Mg4Te3S in P-43m, interstitial N by ML-r2SCAN, against HSE06's band edges → depth of the defect's deepest level from the nearer band edge 1.17 eV